Calculated results with some random noise added

[approximate HSE06] α-Al2O3 [R-3c], C on Al's site next to N on O's site: binding energy E_b (neutral defects, > 0 is attractive) = 5.03 eV
[approximate HSE06] monoclinic hafnium dioxide [P21/c, monoclinic], N–vacancy complex (NO–VO) (remark: the host may rearrange around N_O–v_O(+5)): (+5/+4) charge transition level above the VBM = 1.29 eV
[approximate HSE06] indium gallium zinc oxide (InGaZnO4) [P2/m, monoclinic], oxygen–zinc divacancy (VO–VZn), modeled as an ordered alloy (remark: the host may rearrange around v_Zn(0)): binding energy E_b (V_O⁺² + V_Zn⁰ ⇌ (V_O-V_Zn)⁺², > 0 is attractive) = 0.06 eV
[approximate HSE06] hexagonal gallium(III) nitride, O–O complex (ON–ON): binding energy E_b (O_N⁺¹ + O_N⁺¹ + 2 e⁻ ⇌ (O_N-O_N)⁰, > 0 is attractive) = -0.36 eV
[approximate HSE06] bixbyite yttrium(III) oxide [Ia-3, cubic], diffusion of Y-site Zn via Y vacancies, 4- charge state (remark: The guest and the vacancy have formal charges of one sign, so they may repel, and be kept together only by the definition): migration barrier in all three dimensions = 2.09 eV
[approximate HSE06] alpha-quartz silicon dioxide [P3221, trigonal], C–Zr complex (CO–ZrSi) (remark: C_O–Zr_Si(+4) has rearranged away from the named sites; C_O–Zr_Si(+4) may not be converged; the host may rearrange around C_O–Zr_Si(+4); a lower state of C_O–Zr_Si(+4) may be missing): binding energy E_b (C_O⁺² + Zr_Si⁰ + 2 h⁺ ⇌ (C_O-Zr_Si)⁺⁴, > 0 is attractive) = 2.97 eV
[approximate HSE06] wurtzite AlN [P63mc], Ge on Al's site next to Si on Al's site: binding energy E_b (neutral defects, > 0 is attractive) = 1.68 eV
[approximate HSE06] rutile stannic oxide [P42/mnm, tetragonal], F–F complex (FO–FO): binding energy E_b (F_O⁺¹ + F_O⁺¹ ⇌ (F_O-F_O)⁺², > 0 is attractive) = -0.19 eV
[approximate HSE06] zinc-blende gallium(III) arsenide, Mg–Si complex (MgGa–SiGa): binding energy E_b (Mg_Ga⁻¹ + Si_Ga⁺¹ ⇌ (Mg_Ga-Si_Ga)⁰, > 0 is attractive) = 0.65 eV
[approximate HSE06] beta-Ga2O3 [C2/m], Ge on Ga's site next to Sn on Ga's site: binding energy E_b (Ge_Ga⁺¹ + Sn_Ga⁺¹ ⇌ (Ge_Ga-Sn_Ga)⁺², > 0 is attractive) = -0.12 eV
[approximate HSE06] rutile GeO2 [P42/mnm], Ga on Ge's site next to a vacancy of O: binding energy E_b (Ga_Ge⁻¹ + V_O⁺² ⇌ (Ga_Ge-V_O)⁺¹, > 0 is attractive) = 1.04 eV
[approximate r2SCAN] fluorite-type calcium difluoride [Fm-3m, cubic], Si_i migration, 4+ charge state (remark: 8 of the search's elastic bands or relaxations gave no result, which could hide a lower path; r2SCAN's barrier changed by -0.53 eV from the smaller supercell to the larger, so it may not be converged in the cell's size; Not every hop of the path was converged in the final supercell; The lowest form's or the saddle's largest moves, in the smaller cell and then in HSE06, add up to over 0.8 Å, so HSE06's value is less sure): migration barrier in all three dimensions = 2.33 eV
[approximate HSE06] diamond cubic elemental silicon, N–C complex (N_Si–C_i): binding energy E_b (Fermi energy at the conduction band edge, > 0 is attractive) = 3.07 eV
[approximate r2SCAN] rhombohedral lanthanum aluminum oxide [R-3c, rhombohedral], Mo_i migration, 2+ charge state, unpaired electrons: 4 (remark: If the spin changes on the way, to 2 unpaired electrons, the barrier in r2SCAN could be as low as 0.89 eV; If the spin changes on the way, to 2 unpaired electrons, the barrier in HSE06 could be as low as 0.89 eV; If the spin changes on the way, to 0 unpaired electrons, the barrier in r2SCAN in the smaller cell could be as low as 1.03 eV; In r2SCAN, in the smaller cell, this record's own spin lies at only 1.24 eV at the highest saddle of the path with 0 unpaired electrons): migration barrier in all three dimensions = 1.82 eV
[approximate HSE06] HfZrO4 [Pc], interstitial O next to interstitial O, an ordered alloy (remark: the host may rearrange around O_i–O_i(+4); O_i–O_i(+4) may not be converged): (+4/+2) charge transition level above the VBM = 0.5 eV
[approximate HSE06] monoclinic zirconium oxide, C–N complex (CO–NO) (remark: a level of C_O–N_O may be missing): (+5/+3) charge transition level above the VBM = 2.76 eV
[approximate HSE06] 4H-carborundum, P–S complex (PC–SC): binding energy E_b (P_C⁺¹ + S_C⁰ ⇌ (P_C-S_C)⁺¹, > 0 is attractive) = -0.34 eV
[approximate HSE06] diamond-cubic germanium, C–In complex (CGe–InGe): binding energy E_b (Fermi energy at the conduction band edge, > 0 is attractive) = 0.47 eV
[approximate HSE06] beta-trisilicon tetranitride [P63/m, hexagonal], Mg–P complex (MgSi–PSi): (-1/-3) charge transition level above the VBM = 4.55 eV
[approximate r2SCAN] YOF [R-3m], vanadium migration by the interstitial mechanism, rhombohedral, charge +2, unpaired electrons: 3 (remark: r2SCAN's barrier changed by +0.32 eV from the smaller supercell to the larger, so it may not be converged in the cell's size; In r2SCAN the search met a form with two or more host atoms on other elements' sites, 3.3 eV under the path's top): migration barrier in all three dimensions = 4.12 eV
[approximate HSE06] c-indium sesquioxide, Mg–Zn complex (MgIn–ZnIn): binding energy E_b (Mg_In⁰ + Zn_In⁰ ⇌ (Mg_In-Zn_In)⁰, > 0 is attractive) = 1.72 eV
[approximate r2SCAN] zinc-blende ZnTe [F-43m, cubic], diffusion of Zn-site Mg via Zn vacancies, 2- charge state: migration barrier in all three dimensions = 1.36 eV
[approximate HSE06] wurtzite ZnO [P63mc], Si on Zn's site next to Sn on Zn's site (remark: Si_Zn–Sn_Zn(+4) may not be converged): (+4/+2) charge transition level above the VBM = 1.35 eV
[approximate HSE06] zircon-type ZrSiO4, F–vacancy complex (FO–VSi) (remark: F_O–v_Si can rearrange into a lower defect; v_Si(0) can rearrange into a lower defect; the host may rearrange around v_Si(0); v_Si can rearrange into a lower defect): binding energy E_b (neutral defects, > 0 is attractive) = 6.37 eV